Estimates, from a fitted model

props['ScMn']['ML-estimated melting temperature T_m'] = '1479 K'

props['Li<sub>0.3</sub>K<sub>0.7</sub>AsSe<sub>2</sub>']['ML-estimated band gap'] = '0.94 eV'